Surrogate-model predictions

With ML-estimated HSE06, we obtain for a sodium-for-gallium substitution complexed with interstitial cobalt (Na_Ga–Co_i) in monoclinic Ga2O3 a binding energy (positive if they attract) (Na_Ga(-1) + Co_i(+2) → Na_Ga–Co_i(+1)) of 1.69 eV. With surrogate HSE06, we obtain for C on O's site next to Ti on Zn's site in wurtzite ZnO [P63mc] (remark: shallow levels aren't counted) a transition level above valence band (+1/0) of 2.29 eV. With ML-estimated HSE06, we obtain for a vacancy of N next to interstitial Fe in β-Si3N4 [P63/m] a binding energy (positive if they attract) (v_N(0) + Fe_i(+1) → v_N–Fe_i(+1)) of 2.16 eV. With ML-predicted HSE06, we obtain for a magnesium-for-silicon substitution complexed with a nickel-for-silicon substitution (Mg_Si–Ni_Si) in 4H-SiC [P63mc] (remark: shallow levels aren't counted) a transition level above valence band (-3/-4) of 3.11 eV.